Machine-learning estimates, not calculations

{"compound": "cubic K (110)/cubic Pt (110) junction", "method": "ML-estimated r2SCAN+rVV10", "work of separation [J/m²]": 1.87}
{"compound": "cubic Ta₃Al₂C (110)/cubic Ni₃Ge (110) junction", "method": "ML-estimated r2SCAN+rVV10", "work of separation [J/m²]": 5.38}
{"compound": "cubic YNi₂ (111)/monoclinic PbTi₃O₇ (001) junction", "method": "ML-estimated r2SCAN+rVV10", "remark": "this method failed a lab check: work of separation", "work of separation [J/m²]": 2.51}
{"compound": "hexagonal ZrNi₃ (0001)/trigonal Sc₂C (0001) junction", "method": "ML-estimated r2SCAN+rVV10", "work of separation [J/m²]": 3.35}
{"compound": "hexagonal NbN (101̄1)/orthorhombic TiB (101) junction", "method": "ML-estimated r2SCAN+rVV10", "work of separation [J/m²]": 5.71}
{"compound": "rhombohedral Ni₃S₂ (011̄2)/cubic KZnF₃ (110) junction", "method": "ML-estimated r2SCAN+rVV10", "remark": "this method failed a lab check: work of separation", "work of separation [J/m²]": 0.81}
{"compound": "cubic ThN (111)/cubic YB₁₂ (111) junction", "method": "ML-estimated r2SCAN+rVV10", "work of separation [J/m²]": 4.93}